Estimates, from a fitted model

Columns: ML-estimated band gap [eV]; ML-estimated Debye temperature θ_D [kelvins]; ML-estimated formation enthalpy per atom [eV/atom]; ML-estimated room-temperature thermal conductivity [W/m·K]
NdSeBO2, 3.3 245 -2.7 3.28
Ca3ZnPbO6, 2.9 403 -2.4 1.77
Ba3SnSb2O8, 3.0 293 -2.4 1.14
Al2Pb2S5, 2.4 218 -1.0 0.90
SrAu(IO3)5, 2.5 215 -0.62 1.15
Cu2HgGe0.85Si0.15S4, 1.5 270 -0.41 1.17
In0.8Ga0.3As0.7P0.2, 0.78 260 -0.31 3.70
Zn3Cl2O2, 4.2 283 -1.7 2.68
Tb4Ti(SO)4, 1.0 335 -3.0 1.69
Cu1.97Zn0.98Ge0.09Si0.6975In0.2325Se4, 1.8 261 -0.51 1.60
HgGa4Sb4S, 0.59 232 -0.26 2.41
Mg0.83Be0.17Te, 3.4 210 -0.9 3.37
Ca2.9Y1.1Bi3, 0.24 203 -1.0 1.42
Mg0.95Ba0.05Be2As2, 1.2 433 -0.48 7.2
Lu2Te3, 1.2 184 -1.5 1.87
LaBiTeSO, 0.38 195 -1.8 1.16
Cs3Tm3Sb4, 0.8 140 -0.9 1.00
TaDyO2F, 0.75 352 -3.0 3.48
BiSc(MnO3)2, 1.2 431 -2.3 2.07
Sc0.8Y0.2Cl3, 5.2 229 -2.4 1.78
Cs3PdBr7, 1.4 111 -1.3 0.499
Rb2PdBr4, 1.8 131 -1.4 0.95
GaN0.95P0.05, 3.1 622 -0.71 53
Rb2Sn3(SeO5)2, 3.8 313 -1.6 1.71